Fe1 In7 Li7 S8 Se7 (No. 24), absolute temperature 300 K by ML-DFT-r2SCAN -> median phonon group velocity (heat-carrying modes) 1.99 km/s
Co1 Ga1 O6 W1 (No. 102), absolute temperature 300 K by ML-r2SCAN+U -> median phonon group velocity (heat-carrying modes) 3.55 km/s
Li1 N2 Na1 (No. 62), absolute temperature 300 K by ML-DFT-r2SCAN -> median phonon group velocity (heat-carrying modes) 3.35 km/s
Ca1 O12 Ra1 V2 Zr2 (No. 2), absolute temperature 300 K by ML-r2SCAN+U -> median phonon group velocity (heat-carrying modes) 2.07 km/s
KCrCo2Se3 (P-42m), at 300 K by ML-r2SCAN+rVV10 -> median phonon group velocity (heat-carrying modes) 1.75 km/s
RaLa2CoS5 (I4/mcm), at 300 K by ML-DFT-r2SCAN -> median phonon group velocity (heat-carrying modes) 2.23 km/s
yttrium(III) selenite (No. 14), absolute temperature 300 K by ML-DFT-r2SCAN -> median phonon group velocity (heat-carrying modes) 2.26 km/s
caesium magnesium fluoride (No. 194), absolute temperature 300 K by ML-DFT-r2SCAN -> median phonon group velocity (heat-carrying modes) 2.37 km/s
B1 Ga1 O4 Sn1 (No. 62), absolute temperature 300 K by ML-r2SCAN+U -> median phonon group velocity (heat-carrying modes) 2.86 km/s
Cr1 S4 U1 Zn1 (No. 74), absolute temperature 300 K by ML-DFT-r2SCAN -> median phonon group velocity (heat-carrying modes) 2.32 km/s
Br12 Cl8 Hg1 Pb1 Rb4 (No. 194), absolute temperature 300 K by ML-r2SCAN+rVV10 -> median phonon group velocity (heat-carrying modes) 1.163 km/s
Co1 O7 Y4 (No. 63), absolute temperature 300 K by ML-r2SCAN+U -> median phonon group velocity (heat-carrying modes) 3.33 km/s
In1 La2 O6 Sc1 (No. 12), absolute temperature 300 K by ML-DFT-r2SCAN -> median phonon group velocity (heat-carrying modes) 2.90 km/s
Sr2Lu3Pa2B9O25 (P213), at 300 K by ML-DFT-r2SCAN -> median phonon group velocity (heat-carrying modes) 2.38 km/s
ZnGaPS (R3m), at 300 K by ML-DFT-r2SCAN -> median phonon group velocity (heat-carrying modes) 3.03 km/s
Cr5 K1 Se8 (No. 12), absolute temperature 300 K by ML-DFT-r2SCAN -> median phonon group velocity (heat-carrying modes) 1.91 km/s
Ag4 Cs6 Mo3 S14 (No. 141), absolute temperature 300 K by ML-r2SCAN+rVV10 -> median phonon group velocity (heat-carrying modes) 1.33 km/s
CsNaMn4Al2Te8 (Cmcm), at 300 K by ML-r2SCAN+rVV10 -> median phonon group velocity (heat-carrying modes) 1.25 km/s
Be2 Ca1 O6 Se1 (No. 15), absolute temperature 300 K by ML-DFT-r2SCAN -> median phonon group velocity (heat-carrying modes) 4.24 km/s
As12 Bi1 Ga13 (No. 146), absolute temperature 300 K by ML-DFT-r2SCAN -> median phonon group velocity (heat-carrying modes) 2.41 km/s
Mg2 P4 Sc2 Sr1 (No. 8), absolute temperature 300 K by ML-DFT-r2SCAN -> median phonon group velocity (heat-carrying modes) 3.07 km/s
As2 In4 Se1 Sn1 (No. 121), absolute temperature 300 K by ML-r2SCAN+rVV10 -> median phonon group velocity (heat-carrying modes) 1.88 km/s
F6 La1 Sm1 (No. 148), absolute temperature 300 K by ML-r2SCAN+U -> median phonon group velocity (heat-carrying modes) 2.18 km/s
Li6MgNiCr6O14 (R-3), at 300 K by ML-r2SCAN+U -> median phonon group velocity (heat-carrying modes) 4.58 km/s